Estimates from a network trained on simulations (not simulated directly):

At the ML-r2SCAN level, hexagonal La6ScGa2Fe9Sn3 in P63/mmc shows a visible light transmittance of a 10 nm film of 24.3 %.
At the ML-r2SCAN level, monoclinic ScRh3P2 in C2/m shows a visible light transmittance of a 10 nm film of 21.3 %.
At the ML-r2SCAN level, Sc3ZnC in Imma shows a visible light transmittance of a 10 nm film of 27.3 %.
At the ML-r2SCAN level, Ba2Pt6GaB in Imm2 shows a visible light transmittance of a 10 nm film of 23.5 %.
At the ML-r2SCAN level, tetragonal Y5As2Se in P4122 shows a visible light transmittance of a 10 nm film of 49.6 %.
At the ML-r2SCAN level, tetragonal LaSc3Mg4 in P4/mmm shows a visible light transmittance of a 10 nm film of 29.1 %.
At the ML-r2SCAN level, tetragonal VPt9Al2 in P4/mmm shows a visible light transmittance of a 10 nm film of 11.1 %.
According to ML-r2SCAN, trigonal TlNiAsO in P-3m1 has a visible light transmittance of a 10 nm film of 34.3 %.
According to ML-r2SCAN, monoclinic Zr8C7As2 in Pm has a visible light transmittance of a 10 nm film of 30.7 %.
At the ML-r2SCAN level, tetragonal RhTaAl6 in P4/mmm shows a visible light transmittance of a 10 nm film of 17.0 %.
At the ML-r2SCAN level, tetragonal Sc2Si2Sn in P4/mbm shows a visible light transmittance of a 10 nm film of 19.9 %.
According to ML-r2SCAN, orthorhombic CaHfZn3 in Cmcm has a visible light transmittance of a 10 nm film of 31.8 %.
At the ML-r2SCAN level, BaPt5As3 in Cmcm shows a visible light transmittance of a 10 nm film of 25.4 %.
According to ML-r2SCAN, orthorhombic W2CrAl in Immm has a visible light transmittance of a 10 nm film of 14.1 %.
According to ML-r2SCAN, orthorhombic La8PtNi2 in Immm has a visible light transmittance of a 10 nm film of 23.7 %.
At the ML-r2SCAN+rVV10 level, rhombohedral Ba3MgY3Te8 in R-3m shows a visible light transmittance of a 10 nm film of 77.5 %.
According to ML-r2SCAN, tetragonal CaRh2AlSi in P4/nmm has a visible light transmittance of a 10 nm film of 30.0 %.
According to ML-r2SCAN, tetragonal Pt4AuZn5 in P4/mmm has a visible light transmittance of a 10 nm film of 33.3 %.
At the ML-r2SCAN level, Pd5Ge in C2/m shows a visible light transmittance of a 10 nm film of 24.6 %.
At the ML-r2SCAN level, trigonal Pt3Ge5 in P3m1 shows a visible light transmittance of a 10 nm film of 18.6 %.
At the ML-r2SCAN level, trigonal HfMg2Rh3 in P-3m1 shows a visible light transmittance of a 10 nm film of 29.7 %.
According to ML-r2SCAN, rhombohedral ScMnPtAu3 in R3m has a visible light transmittance of a 10 nm film of 26.6 %.
At the ML-r2SCAN level, cubic Ba4YRh3O12 in Im-3m shows a visible light transmittance of a 10 nm film of 67.1 %.
According to ML-r2SCAN, tetragonal Sr2In7Si in P-4m2 has a visible light transmittance of a 10 nm film of 17.2 %.
According to ML-r2SCAN, SrSc2LaS4 in P2/m has a visible light transmittance of a 10 nm film of 83.0 %.
At the ML-r2SCAN level, orthorhombic CeCoSi2 in Cmcm shows a visible light transmittance of a 10 nm film of 29.6 %.
At the ML-r2SCAN level, tetragonal TiAl4In8Rh2 in I4/mcm shows a visible light transmittance of a 10 nm film of 14.8 %.
At the ML-r2SCAN level, tetragonal Sc5Zr4Zn in P4/mmm shows a visible light transmittance of a 10 nm film of 28.0 %.
At the ML-r2SCAN level, trigonal Y5Sc5AlIn8Ru in P-3m1 shows a visible light transmittance of a 10 nm film of 23.4 %.
At the ML-r2SCAN level, hexagonal LaCaSn6 in P-6m2 shows a visible light transmittance of a 10 nm film of 16.0 %.
At the ML-r2SCAN level, hexagonal Ni2Au2Sn in P-6m2 shows a visible light transmittance of a 10 nm film of 27.8 %.
According to ML-r2SCAN, Sr3Cu2Ge2 in C2/m has a visible light transmittance of a 10 nm film of 35.4 %.